Predictions of a model fitted to DFT for real and hypothetical materials (not calculations):

## CuTa3O8 (P21/c)
ML-r2SCAN results
effective hole mass: 6 mₑ